Calculated results with some random noise added

| Compound | Symmetry | Case | Theory | Remark | Result |
|---|---|---|---|---|---|
| wurtzite AlN | - | O_N-Zr_Al complex | approximate HSE06 | - | pair binding energy for a Fermi level at mid-gap -0.37 eV |
| silicon | - | interstitial Li atom immediately neighbouring Pt at a site normally held by Si | approximate HSE06 | - | binding energy at E_F = the valence band's top 0.06 eV |
| hcp ruthenium metal | - | vacancy-assisted diffusion of substitutional vanadium on Ru sites | approximate DFT-r2SCAN | - | migration barrier (in all three dimensions) 1.84 eV |
| m-ZrO2 | - | La_Zr-Y_Zr pair | approximate HSE06 | the host may rearrange around La_Zr–Y_Zr(+1); the host may rearrange around La_Zr(+1) | binding energy of the complex formed via La_Zr(+1) + Y_Zr(0) → La_Zr–Y_Zr(+1) 0.76 eV |
| wurtzite GaN | - | Si atom occupying a Ga site paired with Zn on the Ga site | approximate HSE06 | - | neutral complex dissociation energy 3 eV |
| InGaZnO4 | P2/m | single Si atom replacing Ga with interstitial H as its nearest neighbour, an ordered alloy | approximate HSE06 | - | binding energy evaluated at the valence band's top 0.11 eV |
| In0.5Ga0.5As, with In and Ga in alternate (001) planes (the real alloy is mostly random) | - | vacant Ga site beside a Be atom occupying a Ga site | approximate HSE06 | Be_Ga–v_Ga can rearrange into a lower defect; v_Ga can rearrange into a lower defect | binding energy (positive if they attract) (Fermi level at mid-gap) 0.14 eV |
| β-Ga2O3 | - | complex of the Li_i defect and Li substituting for Ga at nearest-neighbour separation | approximate HSE06 | the host may rearrange around Li_Ga–Li_i(+2) | binding energy (positive if they attract) (Fermi level at the host's own trapped hole's level) 0.28 eV |
| SiGe | F-43m | 0 state of Fe atom at an interstitial site, ordered zinc-blende, unpaired electrons: 2 | approximate r2SCAN | The search reached its limit of time before it had tried every likely hop, so a lower path is likelier than usual | kinetic barrier to long-range diffusion (in all three dimensions) 1.03 eV |
| α-Al2O3 | R-3c | V_Al vacancy beside a Zn_Al substitution | approximate HSE06 | Zn_Al–v_Al(-4) may not be converged; Zn_Al–v_Al can rearrange into a lower defect; v_Al can rearrange into a lower defect | binding energy at E_F = the conduction band's bottom -1 eV |
| zinc-blende GaAs | F-43m | Cu on Ga's site next to N on As's site | approximate HSE06 | - | binding energy (positive if they attract) (Fermi level at the valence band's top) -0.07 eV |
| wurtzite ZnO | - | O vacancy next to a missing Zn atom | approximate HSE06 | at or just beyond a band edge in HSE06 | thermodynamic 0/-2 level above the valence band 2.72 eV |
| cubic BAs | F-43m | Si_B-V_B pair | approximate HSE06 | - | energy gain upon Si_B(+1) + v_B(0) → Si_B–v_B(+1) 0.63 eV |
| 4H-SiC | P63mc | Ga at a Si site next to a P_C substitution | approximate HSE06 | - | binding energy for all-neutral constituents 2.99 eV |
| anatase TiO2 | I41/amd | Mg_Ti-N_O complex | approximate HSE06 | - | complex binding energy for total charge +2 1.14 eV |
| zinc-blende ZnSe | - | vacancy on the Se site paired with a Se vacancy | approximate HSE06 | - | binding energy (Fermi level at mid-gap) -0.13 eV |